ML-r2SCAN+rVV10 predicts that InTaS4 (indium tantalum sulfide) (space group P6_3/mmc, hexagonal) has a predicted band-gap energy of 0.00 eV.